Predictions of a model fitted to DFT for possibly hypothetical materials (not calculations)

Crystal & Symmetry & Case & Theory & Remark & Result \\
\hline
IrBiBa$_{2}$O$_{6}$ & P$\bar{1}$ & - & ML-DFT-r2SCAN & - & gap to the next-higher conduction band in the same spin channel 0.04 eV \\
NiZnO$_{5}$P & Pnnm & - & ML-DFT-r2SCAN & - & first-order pressure coefficient of the electronic gap 7 meV/GPa \\
Zr3RuCu & Cmcm & - & ML-DFT-r2SCAN & - & interband ε$_{2}$ at 1 eV 48.0 \\
RbAlS2 & P21/c & - & ML-r²SCAN+rVV10 & - & formation enthalpy with spin-orbit coupling -1.53 eV/atom \\
ThH2-structured diplatinum silicide (112)–copper(001) interface & - & - & ML-r²SCAN+rVV10 & - & interfacial distance 1.97 Å \\
Mg3N2 & Ia-3 & Ni on Mg's site & ML-r²SCAN with HSE06 band edges & further charges may be stable & charge-state transition level (+1/0) under the CBM 1.77 eV \\
Na$_{4}$KSiSb$_{3}$ & P2$_{1}$/c & - & ML-r²SCAN+rVV10 shifted to the HSE06 gap & - & refractive index at 589 nm 3.59 \\
BaCu & P63/mmc & - & ML-r²SCAN+rVV10 & - & interband ε$_{2}$ at 0.5 eV 47 \\
NbNaB$_{2}$N$_{2}$H$_{10}$ & P$\bar{1}$ & - & ML-r²SCAN+rVV10 shifted to the HSE06 gap & - & optical birefringence (λ → ∞) 0.226 \\
SrBaSi$_{2}$ & Amm2 & - & ML-DFT-r2SCAN & - & v$_{F}$,rms 3.84 ×10⁵ m/s \\
monoclinic CaLi2SiF8 & P2/m, monoclinic & - & ML-r²SCAN shifted to the HSE06 gap & - & Abbe value 127 \\
Ca$_{3}$MnO$_{8}$B$_{2}$ & C2/m & (11$\bar{1}$) surface & ML-r²SCAN+U & - & mean in-plane tensile surface stress 0.65 N/m \\
TiAl$_{4}$O$_{8}$ & C2/m & $\mathrm{F_{O}}$, at the chemical potential limit most favorable to the defect & ML-r²SCAN with HSE06 band edges & further charges may be stable & formation energy (charge -1, Fermi level at VBM) 5.49 eV \\
GaCaTeAsO$_{8}$ & P$\bar{1}$ & - & ML-DFT-r2SCAN & - & Fröhlich coupling constant α for electrons 2.21 \\
InSbS & Cm & - & ML-r²SCAN+rVV10 & - & predicted change in band gap per unit volumetric strain -0.04 eV \\
Hf3TiNi6Pt2 & Pmn21 & - & ML-DFT-r2SCAN & - & 13 component of the elastic stiffness tensor in Voigt notation 141 GPa \\
B$_{7}$Sc$_{18}$N$_{12}$ & Pmma & neutral $\mathrm{Va_{B}}$ & ML-DFT-PBEsol & - & vacancy-induced change in total magnetic moment 0.004 μ_B \\
Tc3Sr2O7 & Cmcm & - & ML-r²SCAN+U & - & Young's modulus (Y) 217 GPa \\
CoCa$_{3}$F$_{8}$ & C222 & - & ML-r²SCAN+U & - & average phonon frequency ⟨ω⟩ 259 cm⁻¹ \\
TeNdMn2O5 & I4/mcm & - & ML-r²SCAN+U & - & imaginary part of the dielectric constant at a wavelength of 633 nm 2.0 \\
Mn$_{2}$Ca$_{5}$O$_{12}$ & Pmn2$_{1}$ & - & ML-r²SCAN+U and HSE06 & - & ω$_{LO}$,max 840 cm⁻¹ \\
Zn$_{8}$SiCo$_{2}$ & C2/m & - & ML-DFT-r2SCAN & - & VLT (10 nm film) 14.9 % \\
RaPNi & Cmcm & - & ML-r²SCAN+rVV10 & - & L* (CIELAB colour) 66.3 \\
Ag3Au3Ti2 & Cmcm & - & ML-DFT-r2SCAN & - & interband ε$_{2}$ at 3 eV 12.9 \\